Note: every value here is a machine-learned estimate of the named method's result; none was calculated or measured. Some random noise has been added.

The ML-r2SCAN prediction for the bulk-to-interface segregation energy of substitutional In at the boundary between Si3Ge(001) and a film of amorphous Al0.5Ca0.5O0.91N0.23 (remark: an idealized interface; a learned potential made the glass) is about -0.25 eV.
For the binding energy of the added interstitial of a single Ag interstitial bound to the C2V cluster in Si (Fd-3m) (remark: all defects neutral), ML-HSE06 yields 4.26 eV.
The short answer is that the ML-r2SCAN dopant segregation energy (positive if the dopant prefers the semiconductor interior to every interface site) for an extra Al atom between lattice sites at the plane of contact between WGe2 (MoSi2 type) and Si(111) (remark: an idealized interface) is -2.5 eV.
With the ML-r2SCAN functional, the interfacial dopant segregation energy for the Nb interstitial located at the Si(001)/amorphous Y0.8Al0.2O1.5 boundary (remark: an idealized interface; a learned potential made the glass) works out to about -0.40 eV.
The work of separation (relaxed, with the impurity staying on whichever surface gives the lower energy) for Cu(111) on Si-ended X1 oxyorthosilicate-type La2SiO5(010) with 1.3e15 atoms/cm² of B trapped beneath the film (remark: this method failed a lab check: a work of adhesion's change between two substrates), according to ML-r2SCAN+rVV10, is about 0.8 J/m².
ML-r2SCAN predicts the segregation energy (negative when the best interface site is more stable than a site inside the semiconductor) for the Cu interstitial located at the SiGe3(001)/amorphous Tm0.7Al0.3O0.91N0.39 boundary (remark: an idealized interface; a learned potential made the glass) to be -1.5 eV.
Using ML-r2SCAN, we find that the interface segregation energy (lowest-energy interface site minus semiconductor bulk site) for substitutional Al at the interface of YC2 on Si(110) (remark: an idealized interface) is -1.6 eV.
